Surrogate-model predictions

With ML-r2SCAN+rVV10, we obtain for Be(10-10) [P6₃/mmc] on C(111) [Fd-3m] (remark: this method failed a lab check: work of separation) a work of separation per unit area of 4.25 J/m².